ML-r²SCAN+rVV10 predicts that VCr2AlS6 [R3] has a hole mass of 2.7 m_e.
ML-DFT-r2SCAN gives Y4Ca4NaCs3S12 [P1] a hole mass of 1.5 m_e.
ML-r²SCAN+rVV10 predicts that C11H15N3O5 [P-1] has a hole mass of 10 m_e.
ML-r²SCAN+U predicts that CsNiCrF6 [Imma] has a hole mass of 11 m_e.
ML-DFT-r2SCAN predicts that IrAsS [P2_13] has a hole mass of 0.6 m_e.
ML-r²SCAN+U gives CoTcLa2O6 [C2/m] a hole mass of 4 m_e.
ML-DFT-r2SCAN gives In2HfUO8 [Cmmm] a hole mass of 1.9 m_e.
ML-DFT-r2SCAN gives RbFe2O4(ClO3)3 [Ima2] a hole mass of 16 m_e.
ML-DFT-r2SCAN gives Cs3KTc2O8 [C2/m] a hole mass of 12 m_e.
ML-DFT-r2SCAN gives Sn2Mg2BaO7 [P-1] a hole mass of 4 m_e.
ML-r²SCAN+rVV10 predicts that Ca2Ba2Sb2O [I4/mmm] has a hole mass of 0.3 m_e.
ML-r²SCAN+U gives NbCoO4 [C2/m] a hole mass of 4 m_e.